Rough figures, taken from calculations and perturbed at random

Calculations on F on O's site next to interstitial H in HfO2 [Pca21] with approximate HSE06 yield an association energy (E_F at midgap, energy released on pairing) of -0.16 eV.